Estimates from a network trained on simulations for materials that may not exist

ML-r²SCAN predicts that KTe2Fe4P4 (space group I4/mmm) has an E_f of -0.3 eV atom⁻¹.
ML-r²SCAN predicts that Ti4AlC2 (space group Cmcm) has an E_f of -0.7 eV atom⁻¹.
ML-r2SCAN+rVV10 gives ordered GaSb0.25As0.75 (space group P-43m) an E_f of -0.3 eV atom⁻¹.
ML-r²SCAN predicts that PtGa4TiCaBa3 (space group P-6m2) has an E_f of -0.5 eV atom⁻¹.
ML-r²SCAN predicts that Si3Pd6Pt2 (space group P-1) has an E_f of -0.6 eV atom⁻¹.
ML-r²SCAN gives Pd3AgF9 (space group P2/m) an E_f of -1.4 eV atom⁻¹.
ML-r²SCAN predicts that KBiNH3 (space group Cm) has an E_f of -0.4 eV atom⁻¹.
ML-r²SCAN gives GaKGe3O8 (space group Cm) an E_f of -1.9 eV atom⁻¹.
ML-r2SCAN+rVV10 gives Hf3Ca2Se8 (space group C2/m) an E_f of -1.8 eV atom⁻¹.
ML-r²SCAN gives Co3MnV4 (space group Im-3m) an E_f of -0.1 eV atom⁻¹.
ML-r²SCAN predicts that CuPdSr2As4 (space group Amm2) has an E_f of -0.8 eV atom⁻¹.
ML-r2SCAN+rVV10 predicts that ordered Ba0.5Ca0.5InSb2Mo (space group P6_3/mmc) has an E_f of -0.4 eV atom⁻¹.
ML-r²SCAN gives Pd3Ga6Al3Ta4Sc8 (space group C222) an E_f of -0.6 eV atom⁻¹.
ML-r²SCAN gives TaVW (space group P3m1) an E_f of 0.0 eV atom⁻¹.
ML-r2SCAN+rVV10 gives GaSrN (space group Cmcm) an E_f of -0.7 eV atom⁻¹.
ML-r²SCAN gives Pb2Sr3O5 (space group P-3) an E_f of -2.3 eV atom⁻¹.